Approximate values: calculated results with some random noise added.

Going by approximate r2SCAN (VASP, unrelaxed, k points: 4, spin orbit: False), the segregation energy from the bulk for Sn substituting for Si in plane 4 (site 3, 4 Si neighbors) at the a-Mo₀.₃₃Si₀.₆₇/Si interface, sample 2 should be about -0.1 eV.
For the transition level below conduction band (-4/-7) of a pair made of W substituting for Hf and a Zr-site vacancy in HfZrO₄ (No. 7, alloy with ordered site occupancy) (remark: some electrons of W_Hf–v_Zr(-7) may be the host's own; W_Hf–v_Zr(-7) may not be converged; a level of W_Hf–v_Zr may be missing), approximate HSE06 hybrid DFT yields 0.7 eV.
For the electron barrier for a PtSe₂ (0001) contact on Li₂O (111) (remark: this method failed a lab check: a barrier's change between two metals on one substrate), the approximate r2SCAN+rVV10 with HSE06 band edges value is about 5.4 eV.
For reference, the approximate r2SCAN meta-GGA migration barrier (in all three dimensions) for Laᵢ migration in bixbyite Sc₂O₃ (No. 206, 3+ charge state) is about 2.86 eV.
For arsenic replacing germanium or silicon at the interface between the Ge layer and the Si₀.₂₅Ge₀.₇₅(001) substrate (1.59·10¹⁴ at./cm²) (remark: the alloy is an ordered stand-in), approximate r2SCAN meta-GGA gives the energy relative to the main interface site (in place of Ge, in the interior of Ge) as 0.0 eV.
Note on a PdCu₃ (100) contact on BiGaO₃ (001) (remark: this method failed a lab check: a barrier's change between two metals on one substrate): hole barrier with approximate r2SCAN+rVV10 with HSE06 band edges is about 2.84 eV.
Approximate r2SCAN meta-GGA segregation energy per defect for the Ru (101̄1) GB with N_i at site 3 in a 2× cell: about 0.24 eV.
The approximate HSE06 hybrid DFT result for the metastable transition level above valence band (+1/0) of a pair made of La substituting for Hf and N substituting for O in HfZrO₄ (No. 7, alloy with ordered site occupancy) is 2.5 eV.
Question: For H migration by the interstitial mechanism in SiGe (F-43m, ordered zinc-blende, charge -1), what is the migration barrier (in all three dimensions) in approximate r2SCAN meta-GGA? Answer: about 0.82 eV.
Turning to an InSe/WSi₂N₄ heterobilayer (remark: this method failed a lab check: barrier for holes), the approximate r2SCAN+rVV10 with HSE06 band edges hole barrier from the lower sheet into the upper amounts to about 0.70 eV.
Turning to Bᵢ migration in α-quartz SiO₂ (No. 154, 3+ charge state), the approximate r2SCAN meta-GGA upper bound on the migration barrier (in all three dimensions) amounts to about 1.53 eV.
The predicted free energy of segregation to grain boundaries for C-doped Al at 850 K, using approximate r2SCAN meta-GGA, is about -0.71 eV.
For the binding energy (positive if they attract) (between neutral defects) for a pair made of Si substituting for Zr and Y substituting for Zr in m-ZrO₂, the approximate HSE06 hybrid DFT value is 0.85 eV.
At the approximate HSE06 hybrid DFT level, the binding energy (positive if they attract) (between neutral defects) for a pair made of Y substituting for Ca and a Ca-site vacancy in alpha-CaF₂ (remark: the host may rearrange around v_Ca(0)) is 7.48 eV.
The approximate HSE06 hybrid DFT result for the binding energy (positive if they attract) (between neutral defects) of interstitial H next to interstitial H in ZrSiO4 (I41/amd) is 3.50 eV.
Method: approximate r2SCAN meta-GGA; property: upper bound on the migration barrier (in all three dimensions); structure: migration of the Ca_Al–V_Al pair in θ-Al₂O₃ (No. 12, 4- charge state) (remark: r2SCAN's barrier changed by +0.33 eV from the smaller supercell to the larger, so it may not be converged in the cell's size); value: about 3.49 eV.
For tellurium substituted for germanium or silicon at the interface of Si₀.₅Ge₀.₅ grown on Si(001) (1.69·10¹⁴ at./cm²) (remark: the alloy is an ordered stand-in), the energy relative to the main interface site (in place of Si, in the third atomic layer of Si) expected from approximate r2SCAN meta-GGA is 0.00 eV.
As for P on Si's site next to interstitial H in zinc-blende SiGe (F-43m, an ordered alloy) (remark: P_Si(+1) can rearrange into a lower defect), the binding energy (positive if they attract) (between neutral defects) with approximate HSE06 hybrid DFT comes out at about 1.44 eV.
